ML estimates for known or invented materials

Pd(111) in contact with TaN-terminated TaN(101̄1) (tungsten carbide type) was studied in ML-r2SCAN+rVV10 (remark: this method failed a lab check), where its metal–substrate work of adhesion W_a (not exceeding 2σ_metal) equals 3.73 J/m². In(101) in contact with CuAl2-type Ta₂B(101) was studied in ML-r2SCAN+rVV10 (remark: this method failed a lab check), where its metal–substrate work of adhesion W_a (not exceeding 2σ_metal) equals 1.04 J/m². Li(110) in contact with B-type pentoxide-type Ta₂O₅(111) was studied in ML-r2SCAN+rVV10 (remark: this method failed a lab check), where its metal–substrate work of adhesion W_a (not exceeding 2σ_metal) equals 1.11 J/m². CuAu(101) on BaO-ended BaZrO3(001) (cubic perovskite structure) was studied in ML-r2SCAN+rVV10 (remark: this method failed a lab check), where its metal–substrate work of adhesion W_a (not exceeding 2σ_metal) equals 0.82 J/m². Within ML-r2SCAN+rVV10, RuAl(110) in contact with rutile-type RuO₂(100) (remark: this method failed a lab check) is found to have a metal–substrate work of adhesion W_a (not exceeding 2σ_metal) of 3.02 J/m². CuZn(110) on NiGe(111) (MnP structure) was studied in ML-r2SCAN+rVV10 (remark: this method failed a lab check), where its metal–substrate work of adhesion W_a (not exceeding 2σ_metal) equals 2.47 J/m². Within ML-r2SCAN+rVV10, CoAl(110) in contact with Ta-terminated TaN(0001) (ε-TaN type) (remark: this method failed a lab check) is found to have a metal–substrate work of adhesion W_a (not exceeding 2σ_metal) of 5.2 J/m². Rh(001) in contact with CuAl2-type W₂B(101) was studied in ML-r2SCAN+rVV10 (remark: this method failed a lab check), where its metal–substrate work of adhesion W_a (not exceeding 2σ_metal) equals 5.7 J/m². Within ML-r2SCAN+rVV10, Rh(001) in contact with Al-terminated γ-LiAlO2-type LiAlO₂(101) (remark: this method failed a lab check) is found to have a metal–substrate work of adhesion W_a (not exceeding 2σ_metal) of 1.82 J/m². Within ML-r2SCAN+rVV10, Ir(001) on Hf-ended HfB2(0001) (aluminium diboride structure) (remark: this method failed a lab check) is found to have a metal–substrate work of adhesion W_a (not exceeding 2σ_metal) of 6.3 J/m². Within ML-r2SCAN+rVV10, Pt(111) in contact with rock salt-type NbN(110) (remark: this method failed a lab check) is found to have a metal–substrate work of adhesion W_a (not exceeding 2σ_metal) of 4.10 J/m². Within ML-r2SCAN+rVV10, Fe(110) in contact with monazite-type LaPO₄(001) (remark: this method failed a lab check) is found to have a metal–substrate work of adhesion W_a (not exceeding 2σ_metal) of 1.04 J/m². Zr(0001) in contact with sinoite-type Si₂N₂O(010) was studied in ML-r2SCAN+rVV10 (remark: this method failed a lab check), where its metal–substrate work of adhesion W_a (not exceeding 2σ_metal) equals 3.31 J/m². Within ML-r2SCAN+rVV10, Au(001) in contact with rhombohedral trifluoride-type AlF₃(112̄0) (remark: this method failed a lab check) is found to have a metal–substrate work of adhesion W_a (not exceeding 2σ_metal) of 0.261 J/m². Tl(0001) in contact with cubic perovskite-type KTaO₃(110) was studied in ML-r2SCAN+rVV10 (remark: this method failed a lab check), where its metal–substrate work of adhesion W_a (not exceeding 2σ_metal) equals 0.440 J/m². AgMg(110) on SrF2(110) (fluorite structure) was studied in ML-r2SCAN+rVV10 (remark: this method failed a lab check), where its metal–substrate work of adhesion W_a (not exceeding 2σ_metal) equals 0.59 J/m². Pd(001) on Ni2Si(210) (Co2Si structure) was studied in ML-r2SCAN+rVV10 (remark: this method failed a lab check), where its metal–substrate work of adhesion W_a (not exceeding 2σ_metal) equals 3.98 J/m². Within ML-r2SCAN+rVV10, NiAl(110) in contact with TiSi₂(010) (C49 type) (remark: this method failed a lab check) is found to have a metal–substrate work of adhesion W_a (not exceeding 2σ_metal) of 2.81 J/m². Ir(111) on NbC(110) (rock salt structure) was studied in ML-r2SCAN+rVV10 (remark: this method failed a lab check), where its metal–substrate work of adhesion W_a (not exceeding 2σ_metal) equals 5.0 J/m². CuPd(110) in contact with FeB-type TiSi(001) was studied in ML-r2SCAN+rVV10 (remark: this method failed a lab check), where its metal–substrate work of adhesion W_a (not exceeding 2σ_metal) equals 3.55 J/m². Within ML-r2SCAN+rVV10, Ce(001) in contact with bismite-type Bi₂O₃(1̄01) (remark: this method failed a lab check) is found to have a metal–substrate work of adhesion W_a (not exceeding 2σ_metal) of 1.85 J/m². Within ML-r2SCAN+rVV10, Cr(110) in contact with delafossite-type CuAlO₂(011̄2) (remark: this method failed a lab check) is found to have a metal–substrate work of adhesion W_a (not exceeding 2σ_metal) of 2.08 J/m². Within ML-r2SCAN+rVV10, AgMg(110) on GeO2(0001) (quartz structure) (remark: this method failed a lab check) is found to have a metal–substrate work of adhesion W_a (not exceeding 2σ_metal) of 0.61 J/m². Co(0001) in contact with CrB-type VB(111) was studied in ML-r2SCAN+rVV10 (remark: this method failed a lab check), where its metal–substrate work of adhesion W_a (not exceeding 2σ_metal) equals 4.76 J/m².